Properties predicted by machine learning for possibly hypothetical materials (not calculations).

Ba2HfSe4 (P2_1/m)
functional: ML-HSE06
predicted spin-orbit-corrected direct band-gap energy: 2.97 eV

Cs2MgSnO4 (I-4)
functional: ML-HSE06
predicted spin-orbit-corrected direct band-gap energy: 4.42 eV

Sr6Br7Cl5 (Amm2)
functional: ML-r2SCAN+rVV10
predicted spin-orbit-corrected direct band-gap energy: 5.19 eV

CsK2HgH5 (I4/mcm)
functional: ML-HSE06
predicted spin-orbit-corrected direct band-gap energy: 3.88 eV